Crystal, Symmetry, Theory, Electronic polarizability αe [Å³ per formula unit]
RhTa2YI6O5, No. 2, ML-HSE, 50.9